Machine-learning estimates for real and hypothetical materials (not simulated directly)

We ran ML-HSE06 on amorphous As53Mg47 oxynitride with 17% N (remark: a learned potential made the glass) and found that its predicted E_gap (incl. tail states) is 3.82 eV.
We ran ML-r²SCAN+U on a learned potential's paths on Mg vacancy hopping in olivine Mg₂GeO₄ (ion charge: 2, path: the easiest) and found that its Em is 0.80 eV.
When a V_Ba center in rhombohedral Ba₃La₂Sb₄ (R3, no. 146) is calculated with ML-r²SCAN with HSE06 band edges (remark: further charges may be stable), the ε(0/−1) − Ev is 0.00 eV.
We ran ML-r²SCAN on glassy germanium-tellurium-selenium (27 at.% Ge, 33 at.% Te and 40 at.% Se) (remark: a learned potential made the glass) and found that its static dielectric constant is 13.8.
When monoclinic LiCrCuAgAs₄S₁₂ (C2/c, no. 15) is calculated with ML-r²SCAN+rVV10, the B0 is 28.9 GPa.
When Os(0001)/Si₂N₂O(110) is calculated with ML-r²SCAN+rVV10 (remark: this method failed a lab check), the work of interfacial separation per unit area is 2.12 J/m².
When 47.2In$_2$O$_3$·42.5ZnO·6.3Al$_2$O$_3$·3.9Ga$_2$O$_3$ glass is calculated with ML-r²SCAN+rVV10 (remark: a learned potential made the glass), the ΔEf is -1.85 eV atom⁻¹.
We ran ML-r²SCAN+U on the (01-12) surface of V4NiO6 (R-3c) (from the bulk band edges) and found that its ionization energy is 3.82 eV.
When BaCr2(As2O7)2 (P-1) is calculated with ML-r²SCAN+U and HSE06, the ε(0) is 8.6.
We ran ML-r²SCAN+rVV10 with HSE06 band edges on a Hᵢ center in hexagonal InAs (P6₃mc, no. 186) (remark: further charges may be stable) and found that its ε(+1/0) − Ev is 0.46 eV.
We ran ML-DD-RSH-CAM on Te vacancy in Rb2BaUTe4 (P2/m) (remark: further charges may be stable) and found that its ε(+1/0) − Ev is 1.90 eV.
When glassy Si₁₃.₉Al₈.₈Ta₈.₅Y₂.₇O₆₆.₂ is calculated with an ML model of a learned potential, the mass density is 3.93 g/cc.